ordered CdSe0.75S0.25 (space group Pmn2_1), Cu interstitial defect, under the most favorable growth conditions for the defect
functional: ML-r2SCAN+rVV10 with HSE06 band edges
remark: further charges may be stable
formation energy with Fermi level in mid gap: 0.7 eV

CdTe(110) with a ZrNi2Ga overlayer
functional: ML-r²SCAN
interface energy: 0.4 J/m²

hafnium germanide (HfGe2) (space group P4/nmm)
functional: ML-rev-vdW-DF2
estimated band gap: 0.0 eV

Pb6SiO8 (space group P31c)
functional: ML-HSE
electronic permittivity: 4.8

strontium zinc titanium oxide (SrZnTiO4) (space group P2_1/c), interstitial Zn
functional: ML-HSE
remark: further charges may be stable
transition level above valence band (+1/0): 3.7 eV

Ta3AgBPt3 (space group R-3m), (01-12) slab
functional: ML-r²SCAN
surface energy: 1.9 J/m2

GaAlP (Ga content 43.75%)/InGaAs (In content 62.5%) heterojunction on InAs0.125P0.875(001)
functional: ML-HSE06 with spin–orbit coupling
remark: this method failed a lab check
hole barrier from the first layer into the second: -0.3 eV

Y2CSe (space group R3m)
functional: ML-HSE
estimated band gap: 0.8 eV